Machine-learning estimates, not calculations

crystal & space group & case & functional & binding energy (positive if they attract) (Fermi level at the valence band's top) [eV] \\
\hline
wurtzite AlN & P63mc & substitutional Ba on the Al sublattice paired with interstitial C & ML-estimated HSE06 & 0.47 \\